A fitted model's guesses for known or invented materials:

compound	space group	system	functional	result
NaPb2IO6	P21/c, monoclinic	-	ML-r²SCAN	κL (avg., isotopically pure, 300 K, r2SCAN-BTE) 0.99 W/(m·K)
V(AsO4)F	I41/amd	at 300 K	ML-r²SCAN+U	lattice thermal conductivity κl in the absence of isotopic disorder 7.0 W/(m·K)
Pb2BiAgSe2S3	Pmmn, orthorhombic	at 300 K	ML-r²SCAN+rVV10	lattice thermal conductivity κl in the absence of isotopic disorder 0.77 W/(m·K)
BeSnAs2	I-42d, tetragonal	at 300 K	ML-r²SCAN+rVV10	lattice thermal conductivity κl in the absence of isotopic disorder 27.8 W/(m·K)